## glassy Si22C54H24 (density 2.290 g/cm³)
ML-r2SCAN+rVV10 results
remark: a learned potential made the glass
Young's modulus of elasticity: 171 GPa

## glassy P65C29O6 (density 2.255 g/cm³)
ML-r2SCAN+rVV10 results
remark: a learned potential made the glass
Young's modulus of elasticity: 110 GPa

## glassy 31.6Ta2O5·35.5SiO2·32.9TiO2
ML-r2SCAN+rVV10 results
remark: a learned potential made the glass
Young's modulus of elasticity: 84 GPa

## amorphous Si45Al20Zr18Mg17 oxynitride with 7% N
ML-r2SCAN+rVV10 results
remark: a learned potential made the glass
Young's modulus of elasticity: 106 GPa

## glassy 49.3Ta2O5·43.3ZrO2·7.5SiO2
ML-r2SCAN+rVV10 results
remark: a learned potential made the glass
Young's modulus of elasticity: 99 GPa

## glassy 53ZnO·31TeO2·16SiO2
ML-r2SCAN+rVV10 results
remark: a learned potential made the glass
Young's modulus of elasticity: 63 GPa

## amorphous Zr49Ti27Al15Ga9 oxide
ML-r2SCAN+rVV10 results
remark: a learned potential made the glass
Young's modulus of elasticity: 134 GPa

## glassy W0.51Ta0.31Si0.18O2.177N0.325
ML-r2SCAN+rVV10 results
remark: a learned potential made the glass
Young's modulus of elasticity: 65 GPa

## melt-quenched amorphous Mo54Ti40Co6
ML-r²SCAN results
remark: a learned potential made the glass; the modulus is about 15% above a fully relaxed glass's
Young's modulus of elasticity: 119 GPa

## melt-quenched amorphous Mo66Ta18Si16
ML-r²SCAN results
remark: a learned potential made the glass; the modulus is about 15% above a fully relaxed glass's
Young's modulus of elasticity: 186 GPa

## glassy 71ZnO·16HfO2·13SrO
ML-r2SCAN+rVV10 results
remark: a learned potential made the glass
Young's modulus of elasticity: 88 GPa

## glassy 40.7Ta2O5·57.1PbO·2.1Nb2O5
ML-r2SCAN+rVV10 results
remark: a learned potential made the glass
Young's modulus of elasticity: 53 GPa

## glassy In24Sb47Te29
ML-r2SCAN+rVV10 results
remark: a learned potential made the glass
Young's modulus of elasticity: 32 GPa

## glassy 53.6BaO·43.3HfO2·3.1La2O3
ML-r2SCAN+rVV10 results
remark: a learned potential made the glass
Young's modulus of elasticity: 61 GPa

## glassy 68.7SiO2·14.7La2O3·8B2O3·8.6ZrO2
ML-r2SCAN+rVV10 results
remark: a learned potential made the glass
Young's modulus of elasticity: 67 GPa

## amorphous Ge35In26Te21Se18
ML-r2SCAN+rVV10 results
remark: a learned potential made the glass
Young's modulus of elasticity: 38 GPa